Neural-network predictions for real and hypothetical materials (not first-principles results)

Calculations on a BaSb electrode on a-Al$_{2}$O$_{3}$ with ML-r2SCAN (remark: a learned potential made the glass; this method failed a lab check) yield an effective work function of 3.40 eV. Calculations on Sn$_{3}$Ir$_{2}$Li in P6$_{3}$/mmc with ML-r2SCAN yield an estimated E$_{g}$ of 0.00 eV. Calculations on a-TeAlLaO$_{x}$ (Te:Al:La = 62:20:18) with ML-r2SCAN+rVV10 (remark: a learned potential made the glass) yield a ΔE$_{form}$ of -1.94 eV atom⁻¹. Calculations on YAs$_{3}$O$_{9}$ in Cmcm with ML-r2SCAN yield an ε$_{∞}$ of 3.70.